Estimated by a model fitted to DFT

We ran ML-estimated HSE06 on Na at an interstitial site as a nearest neighbour of an interstitial N atom in monoclinic HfO2 (P21/c) and found that its binding energy (positive if they attract) (N_i(+1) + Na_i(+1) → N_i–Na_i(+2)) is 0.02 eV.